Estimates, from a fitted model

For each compound: ML-estimated phonon thermal conductivity [W/(m K)]; ML-estimated mean atomic volume [Å³]
ordered YbSb₀.₅As₀.₅: 3.66 26
ZrCo₀.₉₂Ir₀.₀₈Sb (space group F4̄3m): 10.5 18.6
HoNRe: 11.6 14.7
La₀.₈₄₅₅Ce₀.₀₄₄₅Sb₁₂.₀₂Fe₄: 1.46 22
AlAgAs₆S₁₁: 1.21 23
Cu₀.₃₂Ag₀.₆₈InTe₂: 1.54 32
Ge0.09Sb2Te0.91Ru: 1.36 24
LuNi₀.₇Co₀.₃Sb: 3.90 19.9
Nb₀.₇₇₄Ni₀.₀₈₆CoSb: 3.43 17.4
Cd6As25S27: 1.13 25
La2Cu0.01Se2.4S0.6: 1.82 27
Sb₂OsSe: 3.27 23
TiCoBi: 9.9 18.0
Yb₀.₈₄₆Ca₀.₀₉₄Fe₄Sb₁₂.₀₇: 1.21 22
ordered SnSe₀.₅S₀.₅: 0.93 25
Yb₀.₈₆₄₈Ba₀.₀₇₅₂Fe₄Sb₁₂.₀₇: 1.23 22
MgCu₂GeTe₄: 2.75 28
SrBe₂P₂: 9.7 17.3
RuGe₀.₃Sb₂Te₀.₇ (space group Im3̄): 1.70 23
Nb₀.₅₁Ta₀.₃₄CoAs: 5.1 14.1
Ta₀.₈₁Pd₀.₀₈Co₀.₉₂Sb: 2.54 17.6
Eu₀.₉₆Os₄Ge₀.₀₃Sb₁₁.₉₁: 1.86 24
Al0.86Ga0.14P (space group Imm2): 28.6 20
SiGa₂Sb₂: 9.6 26